Machine-learning estimates, not calculations

monoclinic HfO2, diffusing Cr interstitials, q = +2 by ML-r2SCAN -> migration barrier 3.02 eV
crystalline InGaZnO4, with Ga and Zn ordered in rows, Ba on In's site next to Zn on Ga's site by ML-estimated HSE06 (remark: shallow levels aren't counted) -> location of ε(-1/-2) above the valence band edge 1.25 eV
bulk 2H-WSe2, substitutional fluorine on the selenium sublattice next to the tungsten vacancy by estimated HSE06 -> energy gain upon F_Se(0) + v_W(-2) → F_Se–v_W(-2) 2.27 eV
wurtzite ZnO, In substituting for Zn and the C_O substitutional defect side by side by ML-estimated HSE06 -> binding energy for C_O(0) + In_Zn(+1) → C_O–In_Zn(+1) 0.23 eV
Hf0.5Zr0.5O2 in hafnia's polar orthorhombic form, with Hf and Zr in alternate (001) planes, nearest-neighbour pair of one Si atom in place of a host O atom and the Ta-on-Hf substitution by ML-predicted HSE06 -> fixed-charge binding energy for Si_O(+6) + Ta_Hf(+1) → Si_O–Ta_Hf(+7) -0.33 eV
4H-SiC, nearest-neighbor pair of Sn substituting for C and N at a Si site by ML-HSE06 -> energy lowering upon pairing, N_Si(-1) + Sn_C(0) → N_Si–Sn_C(-1) 2.06 eV
zinc-blende GaSb (space group F-43m), C_i defect immediately neighbouring one Sb atom in an interstitial position by estimated HSE06 -> binding energy when E_F lies at the valence band's top 0.96 eV
C-type Y2O3, N_O substitutional defect directly beside substitutional I on the O site by estimated HSE06 -> binding energy (positive if they attract) (Fermi level at the conduction band's bottom) 0.05 eV
bcc Ta, Mg substituting Ta and migrating via a Ta vacancy by ML-predicted r2SCAN -> hopping barrier for long-range diffusion 0.75 eV
InGaAs2, Lu interstitial with charge +3, ordered zinc-blende by estimated HSE06 -> kinetic barrier to long-range diffusion 1.44 eV
quartz-type GeO2, As_O-C_O complex by surrogate HSE06 (remark: shallow levels aren't counted) -> E(+1/0) − E_VBM 3.3 eV
wurtzite AlN, Sc on Al's site next to interstitial Co by ML-HSE06 (remark: shallow levels aren't counted) -> 0/-1 ionization level above the VBM 5.1 eV